Calculated results with some random noise added

Formula & Space group & System & Functional & Remark & E(-/3-) - E_VBM [eV] \\
\hline
monoclinic HfO2 & P21/c & Ca on Hf's site next to Sc on Hf's site & approximate HSE06 & the host may rearrange around Ca_Hf–Sc_Hf(-1) & 1.39 \\